Machine-learning estimates, not calculations

Task: estimate the ML-estimated HSE06 result for interstitial Be next to interstitial H in bixbyite In2O3 (Ia-3).
Answer: binding energy (Fermi level at mid-gap) -0.59 eV

Q: What does ML-predicted HSE06 give for interstitial K immediately neighbouring Re substituting for Zr in monoclinic ZrO2 (remark: shallow levels aren't counted)?
A: The +2/+1 thermodynamic level (from VBM) is 3.5 eV.

Task: estimate the ML-estimated HSE06 result for the 1NN complex of a single Ti atom replacing Al with P at a site normally held by Al in α-Al2O3 (R-3c) (remark: shallow levels aren't counted).
Answer: transition level above valence band (+2/+1) 4.53 eV

Q: What does ML-predicted HSE06 give for the first-neighbour pair formed by B at a site normally held by Si and Re at a site normally held by Si in zinc-blende SiGe (an ordered alloy) (remark: shallow levels aren't counted)?
A: The ε(+1/0) above the valence band maximum is 0.37 eV.

Task: estimate the ML-estimated HSE06 result for the Ge_Zn-Cu_i pair in wurtzite ZnO.
Answer: binding energy associated with Ge_Zn(0) + Cu_i(+1) + e⁻ → Ge_Zn–Cu_i(0) 0.33 eV

Task: estimate the ML-predicted HSE06 result for the nearest-neighbour pair of substitutional Mo on the Ga site and C on the O sublattice in β-Ga2O3 (C2/m).
Answer: binding energy (positive if they attract) (between neutral defects) 0.9 eV

Q: What does ML-HSE06 give for a nearest-neighbor pair of an O vacancy and Ba on the Y site in bixbyite Y2O3?
A: The stabilization energy of the pair in Ba_Y(-1) + v_O(-1) → Ba_Y–v_O(-2) is -0.02 eV.

Task: estimate the estimated HSE06 result for As on O's site next to In on Hf's site in monoclinic HfO2.
Answer: energy gain upon As_O(-1) + In_Hf(-1) → As_O–In_Hf(-2) 0.17 eV

Q: What does ML-HSE06 give for Se on the O sublattice and Al substituting for La side by side in hexagonal La2O3?
A: The binding energy (positive if they attract) (Al_La(0) + Se_O(+6) → Al_La–Se_O(+6)) is 1.98 eV.

Task: estimate the ML-predicted HSE06 result for the nearest-neighbour pair of Cu on the C sublattice and the V_C defect in diamond (C) (remark: shallow levels aren't counted).
Answer: ε(0/-1) referenced to the valence band edge 1.61 eV

Task: estimate the surrogate HSE06 result for one Re atom in place of a host W atom with a single Fe interstitial as its nearest neighbour in bulk 2H-WSe2.
Answer: pair binding energy for a Fermi level at mid-gap 0.01 eV

Q: What does estimated HSE06 give for a complex of P at a site normally held by N and the O_i defect at nearest-neighbour separation in beta-Si3N4?
A: The binding energy (positive if they attract) (P_N(+1) + O_i(0) → P_N–O_i(+1)) is 2.45 eV.